Neural-network predictions for real and hypothetical materials (not simulated directly):

ML-r2SCAN meta-GGA predicts that a Tc3Ta/a-SiO2 stack (remark: a learned potential made the glass; this method failed a lab check) has an effective work function of 4.1 eV.

ML-r²SCAN on a learned potential's paths gives Ca migration by the vacancy mechanism in Ca3Al3NbSi2O14 in P321 (charge: 2, path: the easiest) a migration barrier of 1.8 eV.

ML-r2SCAN meta-GGA gives LuHf2ZrN5 in Cmcm a mean electron mass of 0.4 electron masses.

ML-evGW0 predicts that CdGaAlSiAs4 in I-4, tetragonal has an estimated band gap of 2.0 eV.

ML-r2SCAN meta-GGA gives the Zr/3C-SiC(001) metal-semiconductor junction an interface energy of 0.7 J/m².

ML-r²SCAN+rVV10 with HSE06 band edges gives Be(0001)/SrMoO4(001) an electron barrier of 1.0 eV.

ML-r2SCAN meta-GGA gives GaTh3N5 in P4/ncc, tetragonal (remark: without LO-TO splitting) a top optical phonon of 723 cm⁻¹.

ML-r²SCAN with HSE06 band edges gives the ScNi2/H-terminated diamond(110) metal-semiconductor junction (remark: this method failed a lab check) an electron barrier of 4.3 eV.

ML-r2SCAN meta-GGA gives Cr in dilute solid solution in Zr in P6_3/mmc, hexagonal a heat of solution from its element of 0.8 eV.

ML-r2SCAN meta-GGA predicts that the ZrC/Si(001) metal-semiconductor junction, with P segregation has an interface energy of 0.9 J/m².

ML-r²SCAN+rVV10 gives Bi(0001) on TiB(210) (FeB structure) (remark: this method failed a lab check) a work of separation of 1.4 J/m².

ML-r²SCAN+rVV10 gives a (10-11)-oriented surface of Zr10Se3 in R-3m, rhombohedral a work function of 3.5 eV.